According to ML-r²SCAN, Li dissolved in Al at 400 K has a free energy of segregation to grain boundaries of -0.24 eV.